Predictions of a model fitted to DFT for real and hypothetical materials (not calculations).

[ML-r2SCAN+rVV10] SrYCuSe₂S in Cmcm, orthorhombic: ⟨ωph⟩ = 147 cm^-1
[ML-r2SCAN+U] Y₂V₂Si₃O₁₂ in C2/c, monoclinic: ⟨ωph⟩ = 454 cm^-1
[ML-r2SCAN] NaSrGeRuO₆ in P4/nmm, tetragonal: ⟨ωph⟩ = 336 cm^-1
[ML-r2SCAN] Y8GeP3S4 in R-3m: ⟨ωph⟩ = 189 cm^-1
[ML-r2SCAN] Zr₉Ga₁₆AgAu₂ in Amm2, orthorhombic: ⟨ωph⟩ = 153 cm^-1
[ML-r2SCAN+rVV10] BaLa₂Te₄ in I4̄2d, tetragonal: ⟨ωph⟩ = 92 cm^-1
[ML-r2SCAN+rVV10] GdIn₂AlS₆ in C2/c, monoclinic: ⟨ωph⟩ = 210 cm^-1
[ML-r2SCAN+rVV10] BiSe₃ in P2₁/m, monoclinic: ⟨ωph⟩ = 110 cm^-1
[ML-r2SCAN+rVV10] KSmSe₂ in R3̄m, rhombohedral: ⟨ωph⟩ = 122 cm^-1
[ML-r2SCAN] CuBi2F8 in C2/m: ⟨ωph⟩ = 223 cm^-1
[ML-r2SCAN+U] VFe4PO11 in P-1: ⟨ωph⟩ = 419 cm^-1
[ML-r2SCAN] AgCa₃RuO₆ in P1, triclinic: ⟨ωph⟩ = 297 cm^-1
[ML-r2SCAN] Mg2TaO4 in I4/mmm: ⟨ωph⟩ = 356 cm^-1
[ML-r2SCAN] Cs₂NaAu₃(CSe)₆ in P6₃/mmc, hexagonal: ⟨ωph⟩ = 308 cm^-1
[ML-r2SCAN+U] SnH2CP2O6 in C2/m: ⟨ωph⟩ = 705 cm^-1
[ML-r2SCAN+rVV10] Ga2Se2S in I41md: ⟨ωph⟩ = 180 cm^-1
[ML-r2SCAN] LiSbSe₂ in C2/c, monoclinic: ⟨ωph⟩ = 122 cm^-1
[ML-r2SCAN+rVV10] Zr₈S₇ in P3̄m1, trigonal: ⟨ωph⟩ = 216 cm^-1
[ML-r2SCAN] Ta₃Be in Pnma, orthorhombic: ⟨ωph⟩ = 216 cm^-1
[ML-r2SCAN+rVV10] MgAl₂S₂Se₂ in P1, triclinic: ⟨ωph⟩ = 243 cm^-1
[ML-r2SCAN] Li3Y2PuS6 in C2/m: ⟨ωph⟩ = 194 cm^-1
[ML-r2SCAN] K2O2 in Immm: ⟨ωph⟩ = 234 cm^-1
[ML-r2SCAN+rVV10] Rb₂HfSeS₂ in Cmcm, orthorhombic: ⟨ωph⟩ = 141 cm^-1
[ML-r2SCAN+rVV10] ScGa₂BS₆ in C2/c, monoclinic: ⟨ωph⟩ = 271 cm^-1